Calculated results with some random noise added

[approximate HSE06] monoclinic hafnium oxide, Sr-W pair (SrHf–WHf) (remark: the host may rearrange around Sr_Hf–W_Hf(+2)): transition level (0/2+) above Ev = 1.12 eV